Calculated results with some random noise added

At the approximate HSE06 hybrid DFT level, a defect pair of H in an interstitial position and Hf on the Al site in α-Al2O3 in No. 167 shows a transition level ε(0/−1) measured from the VBM of 7.03 eV.

At the approximate HSE06 hybrid DFT level, a defect pair of Zn on the Ga site and Cl on the O site in monoclinic Ga2O3 shows a transition level ε(+1/0) measured from the VBM of 0.7 eV.

According to approximate HSE06 hybrid DFT, a defect pair of an In-site vacancy and Al on the Zn site in InGaZnO4 in No. 10 (an ordered alloy) (remark: Al_Zn–v_In can rearrange into a lower defect) has a transition level ε(−1/−2) measured from the VBM of 1.38 eV.

According to approximate HSE06 hybrid DFT, C on B's site next to interstitial H in BN in F-43m has a transition level ε(+2/+1) measured from the VBM of 1.72 eV.

At the approximate HSE06 hybrid DFT level, a defect pair of K in an interstitial position and Zr on the Si site in quartz (SiO2) in No. 154 (remark: the host may rearrange around Zr_Si–K_i(-1); Zr_Si–K_i(-1) may not be converged) shows a transition level ε(+1/−1) measured from the VBM of 6.17 eV.

According to approximate HSE06 hybrid DFT, a defect pair of Zn on the In site and Ga on the In site in c-In2O3 has a transition level ε(0/−1) measured from the VBM of 1.06 eV.

At the approximate HSE06 hybrid DFT level, a defect pair of a lattice vacancy and a substitutional Be atom in C in No. 227 (remark: Be_C–v_C(-3) may not be converged) shows a transition level ε(−2/−3) measured from the VBM of 4.39 eV.

According to approximate HSE06 hybrid DFT, a defect pair of Si on the Hf site and N on the O site in monoclinic HfO2 (remark: N_O–Si_Hf(+5) can rearrange into a lower defect; N_O–Si_Hf(+4) has rearranged away from the named sites) has a transition level ε(+5/+4) measured from the VBM of 0.08 eV.

According to approximate HSE06 hybrid DFT, W on Hf's site next to a vacancy of Hf in HfZrO4 in Pc (an ordered alloy) (remark: W_Hf–v_Hf(-4) may not be converged; W_Hf–v_Hf can rearrange into a lower defect; a level of W_Hf–v_Hf may be missing) has a transition level ε(−3/−4) measured from the VBM of 3.96 eV.

According to approximate HSE06 hybrid DFT, a defect pair of a Si-site vacancy and a Si-site vacancy in 4H-SiC (remark: v_Si–v_Si(0) can rearrange into a lower defect; v_Si–v_Si(-1) can rearrange into a lower defect; the host may rearrange around v_Si–v_Si(-1)) has a transition level ε(0/−1) measured from the VBM of 1.44 eV.